Task: estimate the ML-r2SCAN+rVV10 result for ZrHfBa2S6 (Fm-3m) (temperature: 300).
Answer: mean κ_lat at room temperature with no phonon–isotope scattering (r2SCAN phonon BTE) 2.4 W/m-K